Estimates for ideal, clean interfaces

[surrogate r2SCAN+rVV10] Pm-3m NbIr3(111) on Pm-3m Fe4N(111): ideal work of separation = 5.61 J/m²
[surrogate r2SCAN+rVV10] orthorhombic Ca3SiO (110)/orthorhombic SrZnO2 (001): ideal work of separation = 1.46 J/m²